Surrogate-model predictions for materials that may not exist

Task: estimate the ML-r2SCAN result for Ce3Ge8Pd21Pt (Fm-3m, no. 225).
Answer: plasma energy ħω_p 2.3 eV

Task: estimate the ML-r2SCAN result for LaRuAlAs2 (I-4m2, no. 119).
Answer: plasma energy ħω_p 3.2 eV

Task: estimate the ML-r2SCAN result for Ba5Ga2As (I4/mcm, no. 140).
Answer: plasma energy ħω_p 1.4 eV

Task: estimate the ML-r2SCAN result for ScZr2NbC2N2 (R-3m, no. 166).
Answer: plasma energy ħω_p 5.1 eV

Q: What does ML-r2SCAN give for ZrAu4Ga2 (R-3m)?
A: The plasma energy ħω_p is 5.2 eV.

Q: What does ML-r2SCAN give for InGa2S4 (Fd-3m, no. 227)?
A: The plasma energy ħω_p is 3.3 eV.

Q: What does ML-r2SCAN give for SiB4As3 (I-42m)?
A: The plasma energy ħω_p is 3.8 eV.

Task: estimate the ML-r2SCAN+rVV10 result for Fe3TaSe8 (C2/m).
Answer: plasma energy ħω_p 2.0 eV

Q: What does ML-r2SCAN+rVV10, from the Fermi surface give for MnAu2 (I4/mmm, no. 139)?
A: The mean plasma frequency is 6.7 eV.

Q: What does ML-r2SCAN give for Sr12In12Ga8Pd3Pt (P-62m, no. 189)?
A: The plasma energy ħω_p is 2.8 eV.

Task: estimate the ML-r2SCAN, from the Fermi surface result for Li8Eu2MgNi3Hg8 (P1, no. 1).
Answer: mean plasma frequency 3.0 eV

Task: estimate the ML-r2SCAN result for FeCo4Ir (P4/mmm, no. 123).
Answer: plasma energy ħω_p 6.2 eV

Q: What does ML-r2SCAN give for Sr3PdSc8 (R-3m, no. 166)?
A: The plasma energy ħω_p is 1.7 eV.

Task: estimate the ML-r2SCAN, from the Fermi surface result for Hf9Zn5RuO7 (I4/mmm, no. 139).
Answer: mean plasma frequency 3.3 eV

Task: estimate the ML-r2SCAN result for Y2Ir (Pnma).
Answer: plasma energy ħω_p 2.7 eV

Task: estimate the ML-r2SCAN result for Pd2Ru5GeSi2 (P4mm, no. 99).
Answer: plasma energy ħω_p 3.9 eV

Task: estimate the ML-r2SCAN result for InMoIr3Pd3 (P4mm, no. 99).
Answer: plasma energy ħω_p 4.7 eV

Task: estimate the ML-r2SCAN result for Li3La2Al5Ni4 (Cmmm, no. 65).
Answer: plasma energy ħω_p 3.6 eV

Task: estimate the ML-r2SCAN result for TaAu5Ga4 (I2_13, no. 199).
Answer: plasma energy ħω_p 3.8 eV

Q: What does ML-r2SCAN give for Cu16Ag9Sn4Rh3 (P4mm, no. 99)?
A: The plasma energy ħω_p is 5.0 eV.

Task: estimate the ML-r2SCAN result for Y5FeAg2 (Pbam, no. 55).
Answer: plasma energy ħω_p 1.9 eV

Q: What does ML-r2SCAN give for AlHf4S8 (F-43m, no. 216)?
A: The plasma energy ħω_p is 2.4 eV.

Q: What does ML-r2SCAN give for LaAg6Si2 (P4/mmm, no. 123)?
A: The plasma energy ħω_p is 4.9 eV.

Q: What does ML-r2SCAN give for Y3Ni6Al2 (Im-3m)?
A: The plasma energy ħω_p is 2.2 eV.

Q: What does ML-r2SCAN give for Pu5Ga9Pt3 (P312, no. 149)?
A: The plasma energy ħω_p is 1.5 eV.

Q: What does ML-r2SCAN+rVV10 give for MgNi3B2 (P6/mmm, no. 191)?
A: The plasma energy ħω_p is 4.4 eV.

Q: What does ML-r2SCAN+rVV10 give for Ag2MgGaTe4 (P1)?
A: The plasma energy ħω_p is 2.0 eV.

Q: What does ML-r2SCAN give for BaAg2In5 (Immm, no. 71)?
A: The plasma energy ħω_p is 4.7 eV.

Q: What does ML-r2SCAN+rVV10 give for La4GaSeS2 (P-4, no. 81)?
A: The plasma energy ħω_p is 2.6 eV.

Task: estimate the ML-r2SCAN result for Y3BiTe2 (Immm, no. 71).
Answer: plasma energy ħω_p 4.6 eV

Q: What does ML-r2SCAN give for Ba2Mg3 (Fdd2, no. 43)?
A: The plasma energy ħω_p is 2.0 eV.

Task: estimate the ML-r2SCAN result for Sc2ZnIn5 (Amm2).
Answer: plasma energy ħω_p 4.6 eV